# Output of a DFT surrogate for known or invented materials (not simulated directly)

With ML-DFT (r2SCAN), we obtain for Zn10Th2Pu3 (Pmmn) an ε″ (interband, 3 eV) of 11.3. Calculations on BaLa6Mg2Au (P-3m1) with ML-DFT (r2SCAN) yield an ε″ (interband, 3 eV) of 6.72. With ML-r²SCAN+rVV10, we obtain for Ca3Hf3SnGe2 (P4/nmm) an ε″ (interband, 3 eV) of 11.5. With ML-DFT (r2SCAN), we obtain for Cr2Cu5O10 (P-1) an ε″ (interband, 3 eV) of 4.33. With ML-r²SCAN+rVV10, we obtain for Co3TiS5 (I-4) an ε″ (interband, 3 eV) of 8.2. Calculations on Pt7Ge2Sb (I4/mmm) with ML-DFT (r2SCAN) yield an ε″ (interband, 3 eV) of 14.7. With ML-r²SCAN+U+rVV10, we obtain for PAgF2 (R-3m) an ε″ (interband, 3 eV) of 1.73. Calculations on InCd2Zr2Sr8F2 (P4mm) with ML-DFT (r2SCAN) yield an ε″ (interband, 3 eV) of 5.91. Calculations on Rb4U3S10 (I4/mmm) with ML-r²SCAN+rVV10 yield an ε″ (interband, 3 eV) of 4.43. With ML-DFT (r2SCAN), we obtain for Bi2Cu22Y4As3Se (Cmm2) an ε″ (interband, 3 eV) of 13.2. With ML-DFT (r2SCAN), we obtain for In4Ni4La3 (Immm) an ε″ (interband, 3 eV) of 13.2. With ML-DFT (r2SCAN), we obtain for Zn2Ni8Ga (C2/m) an ε″ (interband, 3 eV) of 9.0. With ML-DFT (r2SCAN), we obtain for BaRuAs2 (P4/nmm) an ε″ (interband, 3 eV) of 8.1. With ML-DFT (r2SCAN), we obtain for RuCaSi3 (I4mm) an ε″ (interband, 3 eV) of 10.8. With ML-DFT (r2SCAN), we obtain for Pd3Be17Ti6Ho2 (R3) an ε″ (interband, 3 eV) of 12.1. Calculations on Ru9Os3Nb3Ta10 (P4/mmm) with ML-DFT (r2SCAN) yield an ε″ (interband, 3 eV) of 28.6. With ML-DFT (r2SCAN), we obtain for Fe7Al40MnMg8 (P3m1) an ε″ (interband, 3 eV) of 23.1. With ML-DFT (r2SCAN), we obtain for SnPt5Si (P4/mmm) an ε″ (interband, 3 eV) of 15.3. Calculations on CuNi3Sr2As4 (P-4m2) with ML-DFT (r2SCAN) yield an ε″ (interband, 3 eV) of 7.21. With ML-DFT (r2SCAN), we obtain for Ca7Pd2Si2 (Imm2) an ε″ (interband, 3 eV) of 7.53. Calculations on Zr3VGaSi3Tc6 (P-3m1) with ML-DFT (r2SCAN) yield an ε″ (interband, 3 eV) of 22.7. With ML-DFT (r2SCAN), we obtain for AuAg2La6 (P-3m1) an ε″ (interband, 3 eV) of 7.04. With ML-DFT (r2SCAN), we obtain for YCo2ScB (Imm2) an ε″ (interband, 3 eV) of 13.8. Calculations on Al2Y3Se (Immm) with ML-DFT (r2SCAN) yield an ε″ (interband, 3 eV) of 8.7. With ML-DFT (r2SCAN), we obtain for Be2Os2SiP (C2) an ε″ (interband, 3 eV) of 13.1. Calculations on Sc3In5Cu7Pt9 (P-1) with ML-DFT (r2SCAN) yield an ε″ (interband, 3 eV) of 12.8. Calculations on Pt3Ta5 (Cmmm) with ML-DFT (r2SCAN) yield an ε″ (interband, 3 eV) of 16.2. With ML-DFT (r2SCAN), we obtain for In8AsP3Te4 (R-3m) an ε″ (interband, 3 eV) of 18.3. Calculations on Ir2Cu4Hf2Ba2Rb3 (P-6m2) with ML-DFT (r2SCAN) yield an ε″ (interband, 3 eV) of 7.78. Calculations on HfScPd2P4 (P2/m) with ML-DFT (r2SCAN) yield an ε″ (interband, 3 eV) of 12.8. With ML-DFT (r2SCAN), we obtain for Pt3TiLi2 (Immm) an ε″ (interband, 3 eV) of 17.8. With ML-DFT (r2SCAN), we obtain for Ga5Rh3Y2 (Ibam) an ε″ (interband, 3 eV) of 12.4.